Tl2Sn3I8 (C2/m) by ML-r²SCAN+rVV10 => hole mass 1.00 m_e
Y7AlW8O32 (Fmmm) by ML-r²SCAN+U => hole mass 4.6 m_e
SrRh2Se4 (P2/m) by ML-r²SCAN+rVV10 => hole mass 1.22 m_e
Rb2NaSiOF5 (I4mm) by ML-r²SCAN => hole mass 6.0 m_e
Ba3Mn3SeO4 (Pmn21) by ML-r²SCAN => hole mass 5.2 m_e
BaTa2O6 (Pbam) by ML-r²SCAN => hole mass 2.29 m_e
KRbNaMg3H9 (R-3m) by ML-r²SCAN => hole mass 1.16 m_e
Rb5PdH8 (I-4) by ML-r²SCAN => hole mass 4.6 m_e
C14H14N2S3 (P-1) by ML-r²SCAN+rVV10 => hole mass 6.7 m_e
C12H8Br2HgN4 (P-1) by ML-r²SCAN+rVV10 => hole mass 3.6 m_e
Dy2MgSnO6 (P21/c) by ML-r²SCAN => hole mass 3.05 m_e
Mn3H4N2OS (P21/c) by ML-r²SCAN+rVV10 => hole mass 3.8 m_e
C18Li30Ag6N4O18S2 (P-1) by ML-r²SCAN+rVV10 => hole mass 1.66 m_e
BaCuCrS3 (Cmcm), carriers: holes by ML-HSE06 with spin-orbit coupling where it matters, averaged at 300 K, over all directions => mean hole mass in HSE06 0.87 mₑ
KNa(NO3)2 (C2/c) by ML-r²SCAN => hole mass 12.3 m_e
Cs2ZrH4F2 (C2/m) by ML-r²SCAN+rVV10 => hole mass 1.12 m_e
C23H15BrO (P21) by ML-r²SCAN+rVV10 => hole mass 8.4 m_e
CdAl2I8 (C2/m) by ML-r²SCAN+rVV10 => hole mass 2.03 m_e
K2NaTlF6 (P31) by ML-r²SCAN => hole mass 19.3 m_e
CsKSnSe2Te (P-1) by ML-r²SCAN+rVV10 => hole mass 2.11 m_e
CaVO2 (R-3m) by ML-r²SCAN+U => hole mass 7.6 m_e
YTiSn2O7 (C2) by ML-r²SCAN+U => hole mass 18.3 m_e
Ca3V2Sb4Pd3O21 (Imma) by ML-r²SCAN => hole mass 2.70 m_e
YBi7W2Te2O24 (P1) by ML-r²SCAN+U => hole mass 4.7 m_e
Be4SiS6 (Cc) by ML-r²SCAN => hole mass 0.95 m_e
Cs2LiAsO3 (P21/m) by ML-r²SCAN => hole mass 3.7 m_e
C13H17NO4 (P-1) by ML-r²SCAN+rVV10 => hole mass 10.1 m_e
Ca2PbF6 (P-3m1) by ML-r²SCAN+rVV10 => hole mass 2.27 m_e
C8H10MnN4O6 (P21/c) by ML-r²SCAN+rVV10 => hole mass 19.7 m_e
GeSc2Se4 (Pnma) by ML-r²SCAN+rVV10 => hole mass 0.88 m_e
ZnAl2SiAs4 (I-42m) by ML-r²SCAN, without spin-orbit coupling, averaged at 300 K, over all directions => mean hole mass 0.48 mₑ
SrPt2S4 (P4/mmm) by ML-r²SCAN => hole mass 1.36 m_e